Task: estimate the ML-r2SCAN+rVV10 with HSE06 band edges result for 1L-SnSe contacted by RhTe2 (remark: this method failed a lab check).
Answer: n-type barrier height 1.31 eV

Task: estimate the ML-r2SCAN+rVV10 with HSE06 band edges result for 1L-TiS3 contacted by ZrC (100) (remark: this method failed a lab check).
Answer: n-type barrier height 0.17 eV

Task: estimate the ML-r2SCAN+rVV10 with HSE06 band edges result for monolayer antimonene on Ga(010) (remark: this method failed a lab check).
Answer: n-type barrier height 0.78 eV

Q: What does ML-r2SCAN+rVV10 with HSE06 band edges give for 1L-WS2 contacted by Ag (110) (remark: this method failed a lab check)?
A: The n-type barrier height is 0.39 eV.

Task: estimate the ML-r2SCAN+rVV10 with HSE06 band edges result for 1L-BiOI contacted by NbN (100) (remark: this method failed a lab check).
Answer: n-type barrier height -0.77 eV

Task: estimate the ML-r2SCAN+rVV10 with HSE06 band edges result for monolayer SnS on Cu(111) (remark: this method failed a lab check).
Answer: n-type barrier height 0.90 eV

Q: What does ML-r2SCAN+rVV10 with HSE06 band edges give for 1L-ZrS3 contacted by Fe (110) (remark: this method failed a lab check)?
A: The n-type barrier height is 0.09 eV.

Task: estimate the ML-r2SCAN+rVV10 with HSE06 band edges result for 1L-GeS contacted by Al (110) (remark: this method failed a lab check).
Answer: n-type barrier height 0.88 eV

Task: estimate the ML-r2SCAN+rVV10 with HSE06 band edges result for monolayer GeS on Pd(110) (remark: this method failed a lab check).
Answer: n-type barrier height 1.14 eV

Q: What does ML-r2SCAN+rVV10 with HSE06 band edges give for 1L-BiOCl contacted by NiSi2 (110) (remark: this method failed a lab check)?
A: The n-type barrier height is -0.07 eV.

Task: estimate the ML-r2SCAN+rVV10 with HSE06 band edges result for 1L-SnSe contacted by Pt3Sn (111) (remark: this method failed a lab check).
Answer: n-type barrier height 0.91 eV

Q: What does ML-r2SCAN+rVV10 with HSE06 band edges give for 1L-ZrS2 contacted by In (101) (remark: this method failed a lab check)?
A: The n-type barrier height is 0.28 eV.

Task: estimate the ML-r2SCAN+rVV10 with HSE06 band edges result for 1L-SnS contacted by RuO2 (110) (remark: this method failed a lab check).
Answer: n-type barrier height 1.25 eV

Task: estimate the ML-r2SCAN+rVV10 with HSE06 band edges result for 1L-BiOCl contacted by Bi (0001) (remark: this method failed a lab check).
Answer: n-type barrier height -0.16 eV

Q: What does ML-r2SCAN+rVV10 with HSE06 band edges give for 1L-BiOCl contacted by Ir (100) (remark: this method failed a lab check)?
A: The n-type barrier height is -0.01 eV.

Task: estimate the ML-r2SCAN+rVV10 with HSE06 band edges result for monolayer InSe on Zn(10-10) (remark: this method failed a lab check).
Answer: n-type barrier height 0.24 eV

Q: What does ML-r2SCAN+rVV10 with HSE06 band edges give for 1L-WSi2N4 contacted by Cu (110) (remark: this method failed a lab check)?
A: The n-type barrier height is 0.46 eV.

Q: What does ML-r2SCAN+rVV10 with HSE06 band edges give for monolayer MoTe2 on HfTe2 (remark: this method failed a lab check)?
A: The n-type barrier height is 1.10 eV.

Q: What does ML-r2SCAN+rVV10 with HSE06 band edges give for 1L-SnSe contacted by Ag (110) (remark: this method failed a lab check)?
A: The n-type barrier height is 0.58 eV.

Task: estimate the ML-r2SCAN+rVV10 with HSE06 band edges result for 1L-MoSi2N4 contacted by NiSi2 (111) (remark: this method failed a lab check).
Answer: n-type barrier height 0.83 eV

Q: What does ML-r2SCAN+rVV10 with HSE06 band edges give for 1L-α-In2Se3 (octahedral In down) contacted by Pt3Sn (111) (remark: this method failed a lab check)?
A: The n-type barrier height is -0.31 eV.

Task: estimate the ML-r2SCAN+rVV10 with HSE06 band edges result for 1L-MoSSe (S side down) contacted by Zr (0001) (remark: this method failed a lab check).
Answer: n-type barrier height 0.74 eV

Task: estimate the ML-r2SCAN+rVV10 with HSE06 band edges result for 1L-PtS2 contacted by Sn (101) (remark: this method failed a lab check).
Answer: n-type barrier height 0.78 eV

Task: estimate the ML-r2SCAN+rVV10 with HSE06 band edges result for 1L-ZrNCl contacted by Cd (0001) (remark: this method failed a lab check).
Answer: n-type barrier height 0.12 eV